These calculated values have been blurred a little, so none is exact

Q: What does approximate HSE06 give for the 1NN complex of Y substituting for Al with one Ge atom in place of a host Al atom in wurtzite AlN (remark: the host may rearrange around Ge_Al–Y_Al(-2); some electrons of Ge_Al–Y_Al(-2) may be the host's own; a lower state of Ge_Al–Y_Al(-2) may be missing)?
A: The energy released by the reaction Ge_Al(-1) + Y_Al(0) + e⁻ → Ge_Al–Y_Al(-2) is 0.58 eV.

Q: What does approximate HSE06 give for carbon on the oxygen site paired with zinc at an aluminum site in α-Al2O3?
A: The association energy for C_O(+3) + Zn_Al(-1) → C_O–Zn_Al(+2) is 2.58 eV.

Q: What does approximate HSE06 give for an As vacancy beside a vacancy on the Al site in zinc-blende AlAs in F-43m (remark: v_Al can rearrange into a lower defect)?
A: The binding energy (positive if they attract) (between neutral defects) is 2.57 eV.

Task: estimate the approximate HSE06 result for Bi in place of one Si atom next to interstitial N in silicon.
Answer: binding energy with pair and constituents neutral 1.5 eV

Q: What does approximate HSE06 give for substitutional N on the O site with an extra H atom between lattice sites as its nearest neighbour in quartz-type GeO2?
A: The fixed-charge binding energy (q = +2) is -0.76 eV.

Q: What does approximate HSE06 give for Mg on Ga's site next to O on P's site in zinc-blende GaP?
A: The binding energy with the Fermi level at the conduction band's bottom is 0.59 eV.

Task: estimate the approximate HSE06 result for a silicon atom occupying a gallium site beside arsenic at a gallium site in zinc-blende GaAs in F-43m.
Answer: binding energy (positive if they attract) (As_Ga(+2) + Si_Ga(+1) → As_Ga–Si_Ga(+3)) -0.94 eV

Task: estimate the approximate HSE06 result for C replacing a N atom next to Cd at a Ga site in wurtzite GaN in P63mc.
Answer: binding energy, neutral complex from neutral partners 1.11 eV

Q: What does approximate HSE06 give for the La_Hf-La_Hf complex in hafnon, HfSiO4?
A: The complex binding energy, La_Hf(-1) + La_Hf(-1) → La_Hf–La_Hf(-2) is -0.2 eV.

Task: estimate the approximate HSE06 result for a nearest-neighbor pair of an O atom occupying a C site and B at a C site in C in Fd-3m.
Answer: pair binding energy (B_C(-1) + O_C(-1) → B_C–O_C(-2)) 0.42 eV

Q: What does approximate HSE06 give for the 1NN complex of the Si-on-C substitution with one S atom in place of a host C atom in 4H-SiC?
A: The energy released by the reaction S_C(+1) + Si_C(0) → S_C–Si_C(+1) is -0.25 eV.

Task: estimate the approximate HSE06 result for Ga on Hf's site next to interstitial H in HfZrO4 in Pc (an ordered alloy).
Answer: neutral complex dissociation energy 4.97 eV

Task: estimate the approximate HSE06 result for substitutional F on the O site next to Al at a site normally held by Ti in antiferrodistortive SrTiO3 (remark: sensitive to the host's soft mode; the perfect host can distort, which the reference lacks).
Answer: charge-neutral pair binding energy 3.01 eV

Q: What does approximate HSE06 give for the C_O-C_O pair in monoclinic HfO2 (remark: a level of C_O–C_O may be missing)?
A: The energy released by the reaction C_O(+1) + C_O(+1) → C_O–C_O(+2) is 6.49 eV.

Q: What does approximate HSE06 give for Si at a site normally held by Ga adjacent to Li at a site normally held by Zn in crystalline InGaZnO4, with Ga and Zn ordered in rows?
A: The binding energy of the neutral pair is 2.67 eV.

Q: What does approximate HSE06 give for a single Sn atom replacing In adjacent to Mg at a site normally held by In in bixbyite In2O3?
A: The binding energy of the complex formed via Mg_In(-1) + Sn_In(+1) → Mg_In–Sn_In(0) is 0.05 eV.

Task: estimate the approximate HSE06 result for the C_O-Sc_Zr complex in monoclinic ZrO2 (remark: C_O–Sc_Zr(+3) has rearranged away from the named sites; the host may rearrange around C_O(+4)).
Answer: energy released by the reaction C_O(+4) + Sc_Zr(-1) → C_O–Sc_Zr(+3) 1.67 eV

Task: estimate the approximate HSE06 result for the Hf_Ga-O_i complex in β-Ga2O3.
Answer: binding energy (positive if they attract) (between neutral defects) 1.93 eV

Task: estimate the approximate HSE06 result for Ge on Si's site next to interstitial O in low quartz (SiO2).
Answer: binding energy associated with Ge_Si(0) + O_i(-2) → Ge_Si–O_i(-2) 0.13 eV

Q: What does approximate HSE06 give for the 1NN complex of Al on the Ti sublattice with Nb substituting for Ti in rutile TiO2 in P42/mnm (remark: sensitive to the host's soft mode)?
A: The reaction energy gain for Al_Ti(-1) + Nb_Ti(+1) → Al_Ti–Nb_Ti(0) is 0.08 eV.

Q: What does approximate HSE06 give for a complex of the O vacancy and a vacant O site in bromellite (BeO) (remark: v_O–v_O(-4) may not be converged)?
A: The defect-pair binding energy for v_O(-2) + v_O(-2) → v_O–v_O(-4) is 0.56 eV.

Q: What does approximate HSE06 give for a complex of Sb on the Sn sublattice and an empty Sn lattice site at nearest-neighbour separation in rutile SnO2 (remark: the host may rearrange around Sb_Sn–v_Sn(0); Sb_Sn–v_Sn can rearrange into a lower defect; v_Sn(0) can rearrange into a lower defect; the host may rearrange around v_Sn(0); v_Sn can rearrange into a lower defect)?
A: The binding energy (positive if they attract) (Fermi level at mid-gap) is 0.13 eV.

Q: What does approximate HSE06 give for Al on Mg's site next to Ga on Mg's site in MgO in Fm-3m?
A: The binding energy of the complex formed via Al_Mg(+1) + Ga_Mg(-1) → Al_Mg–Ga_Mg(0) is 1.19 eV.

Task: estimate the approximate HSE06 result for C on S's site next to C on S's site in bulk 2H-WS2.
Answer: charge-neutral pair binding energy 0.45 eV

Q: What does approximate HSE06 give for the Ga vacancy directly beside the Si-on-Sb substitution in zinc-blende GaSb (remark: Si_Sb–v_Ga can rearrange into a lower defect)?
A: The binding energy of the pair in charge state -3 is -0.61 eV.

Task: estimate the approximate HSE06 result for a complex of a N_O substitution and substitutional N on the O sublattice in bixbyite Sc2O3 (remark: the host may rearrange around N_O–N_O(+4)).
Answer: binding energy when E_F lies at the host's own trapped hole's level -1.84 eV